- AgAuS(010) surface (space group #63): ML-DFT (r2SCAN) ionization energy 5.64 eV